Surrogate-model predictions

At the ML-r2SCAN+rVV10 level, P4/mmm MnAl(201) on P4/mmm NbIr(100) shows a work of separation of 4.56 J/m2. According to ML-r2SCAN+rVV10, P63/mmc MoS2(0001) on R-3m MgB9N(0001) has a work of separation of 0.74 J/m2. At the ML-r2SCAN+rVV10 level, the AlGaN2(100) [wurtzite (11-20)]/Ba3GeO(010) interface shows a work of separation of 1.28 J/m2. According to ML-r2SCAN+rVV10, the Pd2B(010)/Zr5Si3(10-11) interface has a work of separation of 3.64 J/m2. According to ML-r2SCAN+rVV10, the Co2MnGa(100)/pentavanadium trisilicide (100) interface has a work of separation of 4.93 J/m2. According to ML-r2SCAN+rVV10, the zirconium disilicide (021)/niobium digermanide (10-11) interface has a work of separation of 2.61 J/m2. At the ML-r2SCAN+rVV10 level, Pm-3m BaSnO3(100) on I4/m Ba2CaWO6(001) shows a work of separation of 3.09 J/m2. According to ML-r2SCAN+rVV10, the neodymium nitride (100)/rhombohedral gallium oxide (01-12) interface has a work of separation of 2.63 J/m2. According to ML-r2SCAN+rVV10, the platinum(111)/tungsten ditelluride (001) interface has a work of separation of 1.41 J/m2. At the ML-r2SCAN+rVV10 level, the Ta4AlC3(0001)/ThRh3(111) interface shows a work of separation of 4.57 J/m2. According to ML-r2SCAN+rVV10, the lithium bromide (100)/lithium iodide (100) interface has a work of separation of 0.19 J/m2. At the ML-r2SCAN+rVV10 level, the bcc tungsten(100)/lead(111) interface shows a work of separation of 2.79 J/m2. According to ML-r2SCAN+rVV10, the tungsten disilicide (001)/hexagonal lanthanum(0001) interface has a work of separation of 3.48 J/m2. According to ML-r2SCAN+rVV10, P63mc GaN(10-10) on P-3m1 Nd2O2Se(0001) has a work of separation of 1.34 J/m2. According to ML-r2SCAN+rVV10, sodium(110) bonded to magnesium aluminate (001) (remark: this method failed a lab check: a work of adhesion's change between two substrates) has a work of separation of 0.41 J/m2. At the ML-r2SCAN+rVV10 level, the ThGe(100)/copper cadmium tin sulfide (001) interface (remark: this method failed a lab check: work of separation) shows a work of separation of 1.21 J/m2. At the ML-r2SCAN+rVV10 level, lithium(110) bonded to zinc oxide (11−20) (remark: this method failed a lab check: a work of adhesion's change between two substrates) shows a work of separation of 1.85 J/m2. According to ML-r2SCAN+rVV10, hafnium(0001) bonded to diniobium carbide (01−12) (remark: this method has passed no lab check, and failed one on pairs that react) has a work of separation of 3.77 J/m2. At the ML-r2SCAN+rVV10 level, the Hf3AlN(021)/AlTi4N3(0001) interface shows a work of separation of 4.1 J/m2. At the ML-r2SCAN+rVV10 level, the niobium arsenide (103)/MnIr(110) interface shows a work of separation of 3.21 J/m2. At the ML-r2SCAN+rVV10 level, the Ba3P2O8(0001)/Al5C3N(0001) interface shows a work of separation of 0.55 J/m2. According to ML-r2SCAN+rVV10, the pentamolybdenum trisilicide (100)/gold(I) iodide (001) interface (remark: this method failed a lab check: work of separation) has a work of separation of 1.29 J/m2. At the ML-r2SCAN+rVV10 level, the NbAu2(11-20)/tantalum carbide (100) interface shows a work of separation of 2.66 J/m2. At the ML-r2SCAN+rVV10 level, Fddd TiSi2(001) on Pm-3m SmRh(100) shows a work of separation of 4.16 J/m2. According to ML-r2SCAN+rVV10, the yttrium fluoride (101)/thorium(IV) nitride (0001) interface has a work of separation of 1.22 J/m2. At the ML-r2SCAN+rVV10 level, the Zr5Te6(11-20)/Ni2In3(01-11) interface shows a work of separation of 1.58 J/m2. At the ML-r2SCAN+rVV10 level, the praseodymium dihydride (110)/La2TiO5(001) interface (remark: this method failed a lab check: work of separation) shows a work of separation of 1.89 J/m2. At the ML-r2SCAN+rVV10 level, the Pd2Ge(11-21)/ZrRh3(111) interface shows a work of separation of 3.73 J/m2. According to ML-r2SCAN+rVV10, magnesium(0001) bonded to sodium fluoride (001) (remark: this method failed a lab check: a work of adhesion's change between two substrates) has a work of separation of 0.25 J/m2. According to ML-r2SCAN+rVV10, the zirconium monotelluride (10-10)/tetragonal lead titanate (210) interface (remark: this method failed a lab check: work of separation) has a work of separation of 0.64 J/m2. According to ML-r2SCAN+rVV10, the scandium niobate (010)/dicalcium stannide (100) interface has a work of separation of 1.19 J/m2. According to ML-r2SCAN+rVV10, the manganese(II) fluoride (110)/potassium hexachloroplatinate (110) interface has a work of separation of 0.35 J/m2.